Surrogate-model predictions

| Crystal | Case | Theory | Kinetic barrier to long-range diffusion [eV] |
|---|---|---|---|
| SiC | Mo interstitial in charge state +3, 3C | surrogate r2SCAN | 2.52 |